formula  space group  system  method  remark  result
Lu$_4$CoB$_{13}$  P4/mnc, #128  -  ML-DFT (r2SCAN)  -  ρ$_0$ × λ 27 ×10⁻¹⁶ Ω m²
amorphous Mo50Si50 oxynitride with 64% N  -  -  ML-r2SCAN with HSE06's shift  a learned potential made the glass; this method failed a lab check  n(633 nm) 2.29
AgSnSb$_3$Se$_4$  P2$_1$/m, #11  -  ML-r2SCAN+rVV10  -  estimated SOC-corrected band gap 0.3 eV
AlTe  R$\bar{3}$m, #166  evaluated at temperature T = 300 K  ML-r2SCAN+rVV10  -  lattice thermal conductivity at a crystallite size of 100 nm 7 W/mK
CsRbGeO$_2$S  C2/m, #12  -  ML-r2SCAN+SOC  -  magnitude of the conduction-band spin splitting 0 meV
Mg4Ir2InCa  P-6m2  -  ML-DFT (r2SCAN)  -  estimated SOC-corrected band gap 0.0 eV
HfZr$_3$C$_3$Ru  R3m, #160  -  ML-DFT (r2SCAN)  -  longitudinal wave speed c$_L$ 6.6 km s⁻¹
BaSbTaO$_6$  P2$_1$/c, #14  evaluated at temperature T = 300 K  ML-DFT (r2SCAN)  -  median phonon scattering time for heat-carrying modes 10 ps
MgInSiN3  Cc  O on N's site  ML-r2SCAN with HSE06 band edges  further charges may be stable  (0/1-) charge transition level below the CBM 0.0 eV
Y$_6$Ga$_{13}$Co$_3$Pt$_{15}$Rh  C2/m, #12  -  ML-DFT (r2SCAN)  -  Im ε$_{inter}$ at ħω = 0.5 eV 81
TbNiSb(100) covered by SrNiF$_6$(10$\bar{1}$0)  -  -  ML-r2SCAN+rVV10  -  minimum distance across the interface d$_{min}$ 1.9 Å
Cr(AsS$_4$)F  C2/c, #15  evaluated at temperature T = 300 K  ML-r2SCAN+U  -  ω at 90% κ$_{ph}$ accumulation 163 cm-1